Surrogate-model predictions

ML-r²SCAN+rVV10 predicts that a FeSn(20-21)/SrZn2As2(10-11) junction (remark: this method failed a lab check: work of separation) has a work per unit area to separate the interface into two free surfaces of 0.88 J/m^2.

ML-r²SCAN+rVV10 predicts that a FePt(100)/Si3Ge(112) [diamond structure (110)] junction (remark: this method failed a lab check: work of separation) has a work per unit area to separate the interface into two free surfaces of 3.59 J/m^2.

ML-r²SCAN+rVV10 predicts that a KPrO2(10-14)/ZrS3(001) junction has a work per unit area to separate the interface into two free surfaces of 0.6 J/m^2.

ML-r²SCAN+rVV10 gives a SrTl(100)/As2S3(010) junction (remark: this method failed a lab check: work of separation) a work per unit area to separate the interface into two free surfaces of 1.66 J/m^2.

ML-r²SCAN+rVV10 predicts that a Mo5Si3(110)/HfRu(100) junction has a work per unit area to separate the interface into two free surfaces of 4.6 J/m^2.

ML-r²SCAN+rVV10 predicts that a Co2Si(101)/Mg2NF(101) junction (remark: this method failed a lab check: work of separation) has a work per unit area to separate the interface into two free surfaces of 1.62 J/m^2.

ML-r²SCAN+rVV10 gives a Mo5Si3(101)/LiPd(0001) junction a work per unit area to separate the interface into two free surfaces of 3.51 J/m^2.

ML-r²SCAN+rVV10 gives an AgMg(110)/WO3(−101) (monoclinic tungsten trioxide type) stack (remark: this method failed a lab check: a work of adhesion's change between two substrates) a reversible work per unit area to separate the interface into two free surfaces of 1.28 J/m^2.

ML-r²SCAN+rVV10 gives a BaMoO3(110)/TbZn(110) junction a work per unit area to separate the interface into two free surfaces of 2.17 J/m^2.

ML-r²SCAN+rVV10 predicts that P4/mmm Sr2Nb5O9(001) on Pm-3m BaNbO3(111) has a work per unit area to separate the interface into two free surfaces of 1.93 J/m^2.

ML-r²SCAN+rVV10 gives a FeCo(110)/MgAg(110) junction a work per unit area to separate the interface into two free surfaces of 3.1 J/m^2.

ML-r²SCAN+rVV10 predicts that an Ir(001)/TaN-terminated TaN(11−21) (ε-TaN structure) stack (remark: this method has passed no lab check, and failed one on pairs that react) has a reversible work per unit area to separate the interface into two free surfaces of 4.34 J/m^2.

ML-r²SCAN+rVV10 predicts that a LuRh2(100)/Zr3AlN(021) junction has a work per unit area to separate the interface into two free surfaces of 4.49 J/m^2.

ML-r²SCAN+rVV10 gives Cmcm TiSi2(001) on Pnma SrCaSi(100) (remark: this method failed a lab check: work of separation) a work per unit area to separate the interface into two free surfaces of 0.95 J/m^2.

ML-r²SCAN+rVV10 gives an InGaO3(10-12)/cubic GaN(110) junction a work per unit area to separate the interface into two free surfaces of 2.39 J/m^2.

ML-r²SCAN+rVV10 gives a ScNbO4(11-1)/Li3Sb(110) junction a work per unit area to separate the interface into two free surfaces of 0.93 J/m^2.